Machine-learning estimates, not calculations

Calculations on Zr$_2$Si(101) [I4/mcm] on top of NbRu(110) [P4/mmm] with ML-estimated r2SCAN+rVV10 yield a work of separation of 4.45 J/m².
Calculations on GaAs(110) [F$\bar{4}$3m] on top of K$_2$SO$_4$(100) [Pnma] with ML-estimated r2SCAN+rVV10 yield a work of separation of 0.27 J/m².
With ML-estimated r2SCAN+rVV10, we obtain for InBi(102) [P4/nmm] on top of Hf(0001) [P6$_3$/mmc] a work of separation of 2.1 J/m².
With ML-estimated r2SCAN+rVV10, we obtain for TaSb$_2$(001) [C2/m] on top of CoSi(110) [P2$_1$3] a work of separation of 3.02 J/m².
With ML-estimated r2SCAN+rVV10, we obtain for Rh$_2$P(110) [Fm$\bar{3}$m] on top of YSi(010) [Cmcm] a work of separation of 3 J/m².
With ML-estimated r2SCAN+rVV10, we obtain for Mg(10$\bar{1}$1) [P6$_3$/mmc] on top of SiO$_2$(101) [I$\bar{4}$2d] (remark: this method failed a lab check: work of separation) a work of separation of 2.18 J/m².
With ML-estimated r2SCAN+rVV10, we obtain for Sb(01$\bar{1}$5) [R$\bar{3}$m] on top of BaMg$_2$Bi$_2$(0001) [P$\bar{3}$m1] (remark: this method failed a lab check: work of separation) a work of separation of 0.5 J/m².
With ML-estimated r2SCAN+rVV10, we obtain for IrGe(101) [Pnma] on top of BaMoO$_4$(101) [I4$_1$/a] (remark: this method failed a lab check: work of separation) a work of separation of 0.51 J/m².
With ML-estimated r2SCAN+rVV10, we obtain for Cu(111) bonded to Co-terminated FeSi-type CoSi(111) (remark: this method has passed no lab check, and failed one on pairs that react) a work of separation of 2.92 J/m².
With ML-estimated r2SCAN+rVV10, we obtain for Fe$_3$O$_4$(100) [Fd$\bar{3}$m] on top of HfO$_2$(001) [P4$_2$/nmc] (remark: this method failed a lab check: work of separation) a work of separation of 1.21 J/m².
With ML-estimated r2SCAN+rVV10, we obtain for ZrSi$_2$(001) [Cmcm] on top of TiAl(110) [P4/mmm] a work of separation of 2.79 J/m².
With ML-estimated r2SCAN+rVV10, we obtain for F-43m InP(100) on C2/m BiSe2(100) a work of separation of 1.63 J/m².